Estimates, from a fitted model

# ML-estimated bandgap [electron volts]; ML-estimated formation enthalpy per atom [eV/atom]; ML-estimated highest phonon frequency [meV]; ML-estimated heat conductivity [W/(cm K)]
As₂Ca₄Te is 1.65 -1.5 33 0.0155
AsCsO₄Pb is 3.93 -1.7 110 0.0106
Cl16Cs6CuHg6Se2 is 2.28 -1.3 39 0.00312
MnBiSe3 is 0.55 -0.51 25 0.0111
Ce₂MnNiO₆ is 1.34 -2.9 77 0.0307
KNbW0.96Te0.04O6 (space group Fd-3m) is 3.41 -2.5 130 0.0201
KBaTb5O9 is 4.71 -3.5 80 0.0150
Sb₂Se₁₁Sr₈TeTl₂ is 1.58 -1.5 27 0.00415
Pb₀.₉Sr₀.₁Se is 0.43 -0.64 8.5 0.0103
Hf₀.₅Ti₀.₅NbN₃ is 1.31 -1.3 100 0.0488
Cs₃Sb₂Br₄.₇I₄.₃ is 2.19 -1.1 24 0.00278
Cs2Er3Sn3Hg2Pd3 is 0.38 -0.71 25 0.0275
Pb₀.₇₁Sr₀.₂₉Se (space group Fm-3m) is 1.04 -1.0 14 0.0097
CaKGeO3F is 5.80 -2.7 110 0.0222
Cs₀.₀₅Rb₀.₉₅AuCl₄ (space group C2/c) is 2.38 -1.1 46 0.0074
Hg₀.₇Cd₀.₃H₄C₂N₄Cl₂ is 3.76 -0.13 410 0.0107
Ti0.06InN0.94 is 1.28 -0.16 78 0.246
RbTa₂.₂₅Nb₀.₇₅Te₂O₁₂ is 3.69 -2.3 120 0.0144
Bi₀.₁₅Dy₀.₈₅VO₄ is 3.23 -3.0 110 0.0473
Bi₂HgSe₄ is 0.60 -0.30 22 0.0062
Br₆CsPbRb₃ is 3.70 -1.7 17 0.00304
Si₀.₈Ge₀.₂O₂ is 7.33 -2.9 150 0.0409
Gd₂InO₆Tb is 4.39 -3.3 77 0.0375
Na₀.₇In₅Cu₀.₃S₈ is 1.90 -0.78 45 0.0175